These calculated values have been blurred a little, so none is exact

approximate HSE06 predicts that N on O's site next to interstitial H in β-Ga2O3 (remark: N_O–H_i(+5) may not be converged) has a location of ε(+5/+3) above the valence band edge of 0.54 eV. approximate HSE06 predicts that the V_N defect adjacent to the Sc-on-Al substitution in 2H-AlN has a defect-pair binding energy for Sc_Al(0) + v_N(0) → Sc_Al–v_N(0) of 0.99 eV. approximate HSE06 gives the Ta_Hf-V_O pair in HfZrO4 (space group Pc) (an ordered alloy) a distance of the +1/0 level below the conduction band of 1.19 eV.